Calculated results with some random noise added

GeO2, -1 state of N on O moving with a neighbouring V_O, α-quartz | approximate r2SCAN (remark: At the highest saddle the closed shell isn't the lowest electronic state) | hopping barrier for long-range diffusion (in all three dimensions): 3.21 eV